Predictions of a model fitted to DFT (not simulated directly)

When the tin tantalum oxide Sn$_2$Ta$_2$O$_9$ (P2/m) is calculated with ML-HSE06, the estimated band gap is 3.91 eV. When the francium yttrium iodide FrYI$_4$ (P4$_2$/nnm) is calculated with ML-HSE06, the estimated band gap is 3.61 eV. When Sc6Fe2SiSn2BSe3 (P-43m) is calculated with ML-HSE06, the estimated band gap is 0.00 eV. We ran ML-HSE06 on Mg3 Ni4 O12 Sb2 (C2/c) and found that its estimated band gap is 3.60 eV.